Surrogate-model predictions

When a film of cubic Laves phase YNi$_2$ (110) on cubic ScSb (100) is calculated with ML-estimated r²SCAN+rVV10, the ideal work of separation is 2.32 J m⁻².
We ran ML-estimated r²SCAN+rVV10 on a film of monoclinic LaNbO$_4$ (110) on orthorhombic BaCO$_3$ (001) and found that its ideal work of separation is 1.2 J m⁻².